Estimated by a model fitted to DFT

* C (space group Fd-3m), Mg on C's site next to interstitial Cu: ML-estimated DFT-HSE06 pair binding energy (Mg<sub>C</sub> (q = 0) + Cu<sub>i</sub> (q = +1) ⇌ (Mg<sub>C</sub>-Cu<sub>i</sub>) (q = +1), energy released on pairing) 2.8 eV
* zinc-blende AsGa, sulfur–boron complex (SAs–BGa): ML-estimated DFT-HSE06 pair binding energy (p-type limit, E<sub>F</sub> = E<sub>v</sub>, energy released on pairing) -0.27 eV
* 4H-CSi, chromium–silicon complex (Cr<sub>i</sub>–Si<sub>C</sub>): surrogate DFT-HSE06 pair binding energy (E<sub>F</sub> = E<sub>v</sub> + E<sub>g</sub>/2, energy released on pairing) 0.71 eV
* monoclinic HfO<sub>2</sub>, nickel–yttrium complex (Ni<sub>i</sub>–Y<sub>Hf</sub>): ML-predicted DFT-HSE06 pair binding energy (E<sub>F</sub> = E<sub>v</sub> + E<sub>g</sub>/2, energy released on pairing) 0.44 eV
* monoclinic O<sub>2</sub>Zr (space group P2<sub>1</sub>/c), iron–gallium complex (Fe<sub>i</sub>–Ga<sub>Zr</sub>): ML-predicted DFT-HSE06 (remark: shallow levels aren't counted) E(+/2+) - E<sub>VBM</sub> 1.93 eV
* wurtzite OZn, manganese–magnesium complex (MnZn–MgZn): surrogate DFT-HSE06 pair binding energy (neutral pair from neutral constituents, energy released on pairing) 0.02 eV
* bixbyite In2O3 (space group Ia-3), Hf on In's site next to Li on In's site: ML-predicted DFT-HSE06 pair binding energy (Hf<sub>In</sub> (q = +1) + Li<sub>In</sub> (q = 0) ⇌ (Hf<sub>In</sub>-Li<sub>In</sub>) (q = +1), energy released on pairing) 0.27 eV
* h-BN (space group P63/mmc), In on B's site next to Si on B's site: surrogate DFT-HSE06 pair binding energy (In<sub>B</sub> (q = 0) + Si<sub>B</sub> (q = 0) ⇌ (In<sub>B</sub>-Si<sub>B</sub>) (q = 0), energy released on pairing) 0.49 eV
* wurtzite AlN (space group P6<sub>3</sub>mc), aluminum–arsenic complex (Al<sub>i</sub>–As<sub>Al</sub>): ML-predicted DFT-HSE06 pair binding energy (As<sub>Al</sub> (q = 0) + Al<sub>i</sub> (q = +3) ⇌ (As<sub>Al</sub>-Al<sub>i</sub>) (q = +3), energy released on pairing) 1.33 eV
* diamond cubic Si, cobalt–magnesium complex (Co<sub>i</sub>–Mg<sub>Si</sub>): ML-predicted DFT-HSE06 pair binding energy (Mg<sub>Si</sub> (q = -1) + Co<sub>i</sub> (q = +1) ⇌ (Mg<sub>Si</sub>-Co<sub>i</sub>) (q = 0), energy released on pairing) 1.15 eV
* low quartz (O<sub>2</sub>Si), sodium–vacancy complex (Na<sub>i</sub>–V<sub>Si</sub>): ML-estimated DFT-HSE06 pair binding energy (n-type limit, E<sub>F</sub> = E<sub>c</sub>, energy released on pairing) 3.38 eV
* C-type O<sub>3</sub>Y<sub>2</sub>, iron–boron complex (FeY–BY): ML-predicted DFT-HSE06 (remark: shallow levels aren't counted) E(-/0) - E<sub>VBM</sub> 3.1 eV